# Values estimated by a neural network for materials that may not exist (not calculations)

Ba2Sr3Cr5O20 (P4/nmm) by ML-hybrid DFT (HSE06) -> electronic part of the relative permittivity (εel) 3.17
SrBOF₃ (P2₁/c) by ML-DFT (r2SCAN) -> shear modulus 35.9 GPa
film of largely disordered AlMg on amorphous ZrO₂, interfacial oxygen 7 nm⁻² by ML-DFT (r2SCAN) (remark: a learned potential made the glass; this method failed a lab check) -> effective work function 3.40 eV
amorphous Ga₀.₈Y₀.₂O₁.₂₉N₀.₁₄/GaN heterojunction by ML-r²SCAN with hybrid band edges (remark: a learned potential made the glass; this method failed a lab check) -> conduction band discontinuity ΔEc (positive if higher in Ga₀.₈Y₀.₂O₁.₂₉N₀.₁₄) 0.56 eV
film of CrSr on amorphous ZrO₂ by ML-DFT (r2SCAN) (remark: a learned potential made the glass) -> unrelaxed work of separation 2.98 J m-2
a-Ga₂₄Sn₃Se₇₃ by ML-r²SCAN with HSE06's shift (remark: a learned potential made the glass; this method failed a lab check) -> estimated optical band gap (Tauc) 1.29 eV
TiAl(101) bonded to SrF₂(110) by ML-r²SCAN+rVV10 (remark: this method failed a lab check) -> ideal work of separation 0.66 J m-2
ScMg2Co (P4mm), (102) surface by ML-DFT (r2SCAN) -> work function 3.65 eV
graphite contact to single-layer MoTe₂ by ML-r²SCAN+rVV10 -> unrelaxed work of separation W_sep 0.33 J m-2
ZnScGaO4 (P2/m) by ML-DFT (r2SCAN) -> low-frequency dielectric constant 15.5
a-Hf₀.₉₂Al₀.₀₈O₁.₀₈₄N₀.₅₈₄ by ML-r²SCAN+rVV10 (remark: a learned potential made the glass) -> energy of formation -2.96 eV per atom
SnNbSe2 (P-6m2), neutral Nb vacancy, Nb-rich by ML-r²SCAN+rVV10 -> energy of formation 3.94 eV
CdBeTe2 (P41212) by ML-r²SCAN+rVV10 -> effective hole mass 0.65 m0
Zr₄InAl (C2/m) by ML-DFT (r2SCAN) -> bulk modulus B0 101 GPa
Bi2Sn3O9 (P63/m), at 300 K by ML-DFT (r2SCAN) -> κL (isotopically pure) 1.53 W m⁻¹ K⁻¹
Cd(10-10) contact to single-layer GaTe by ML-r²SCAN+rVV10 with HSE06 band edges (remark: this method failed a lab check) -> n-type SBH 0.53 eV